Estimated by a model fitted to DFT

* W(110) [Im-3m]/BiI3(01-12) [R-3] stack: estimated r2SCAN+rVV10 (remark: this method failed a lab check: work of separation) work of separation 1.77 J/m²
* Ta3B2(110) [P4/mbm]/Rh2P(110) [Fm-3m] stack: estimated r2SCAN+rVV10 work of separation 4.43 J/m²
* HfRu(110) [Pm-3m]/Nb3Sn(110) [Pm-3n] stack: estimated r2SCAN+rVV10 work of separation 4.05 J/m²
* NaInSe2(11-20) [R-3m]/As2S3(010) [P21/c] stack: estimated r2SCAN+rVV10 work of separation 0.32 J/m²